Surrogate-model predictions

ML-estimated r2SCAN+rVV10 gives hexagonal K3P(10-10) grown on rhombohedral Al4C3(0001) a separation work of 0.34 J/m².